Surrogate-model predictions

Compound	Symmetry	System	Functional	Remark	Result
hexagonal La2O3	P-3m1	K interstitial and one Hf atom in place of a host La atom side by side	ML-predicted HSE06	-	binding energy for Hf_La(+1) + K_i(+1) → Hf_La–K_i(+2) 0.3 eV
4H-SiC	-	K_Si-P_Si complex	estimated HSE06	-	binding energy (positive if they attract) (Fermi level at mid-gap) 1.09 eV
β-Ga2O3	-	Ca on the Ga sublattice and one P atom in place of a host O atom on neighbouring sites	surrogate HSE06	-	binding energy (positive if they attract) (between neutral defects) 2.07 eV
α-quartz SiO2	-	complex of a F_i interstitial and an O_i interstitial	estimated HSE06	shallow levels aren't counted	(0/-1) level measured from the valence band maximum 3.04 eV
bixbyite In2O3	Ia-3	Zn at a site normally held by In directly beside the Si_O substitutional defect	ML-HSE06	-	binding energy evaluated at the conduction band's bottom 0.93 eV
wurtzite BeO	P63mc	Ti on Be's site next to interstitial N	surrogate HSE06	-	Fermi-level-dependent binding energy at the valence band's top -2.93 eV
Al2O3	C2/m	+1 state of diffusing Bi interstitials, θ-phase	ML-predicted r2SCAN	-	migration barrier 0.87 eV
HfZrO4	Pc	Se atom occupying an O site next to a vacancy on the Hf site, an ordered alloy	surrogate HSE06	shallow levels aren't counted	transition level above valence band (-2/-4) 3.14 eV
wurtzite GaN	-	iron replacing a gallium atom next to an Y_Ga substitution	ML-estimated HSE06	-	binding energy of the complex formed via Fe_Ga(0) + Y_Ga(0) → Fe_Ga–Y_Ga(0) 0.07 eV
polar orthorhombic HfO2	-	Al on Hf's site next to P on Hf's site	ML-HSE06	-	binding energy (positive if they attract) (Al_Hf(-1) + P_Hf(-1) → Al_Hf–P_Hf(-2)) 0.32 eV
ZnSe	-	mobile interstitial Co with charge -1, zinc-blende	ML-estimated HSE06	-	energy barrier for diffusion (excluding formation) 0.64 eV
anatase TiO2	-	Sb substituting for Ti adjacent to Mg at a site normally held by Ti	ML-estimated HSE06	shallow levels aren't counted	ε(+2/+1) referenced to the valence band edge 0.72 eV
quartz-type GeO2	-	Hf_Ge-Li_i pair	ML-estimated HSE06	-	binding energy (positive if they attract) (Fermi level at the host's own trapped hole's level) 0 eV
2H-MoS2	P63/mmc	single Hf atom replacing Mo as a nearest neighbour of substitutional F on the S site	ML-predicted HSE06	shallow levels aren't counted	E(-1/-2) − E_VBM 1.39 eV
MgO	Fm-3m	1NN complex of substitutional Mn on the Mg site with the Ga-on-Mg substitution	ML-predicted HSE06	-	fixed-charge binding energy (q = +3) -0.68 eV
2H-WS2	-	Al-on-W substitution paired with the Zr_W substitutional defect at nearest-neighbour distance	estimated HSE06	-	pair binding energy for a Fermi level at the valence band's top 0.23 eV